According to ML-r2SCAN with HSE06 band edges, CuGa$_{2}$/H-terminated diamond (100) (remark: this method failed a lab check) has a barrier height Φ$_{Bp}$ of 0.33 eV.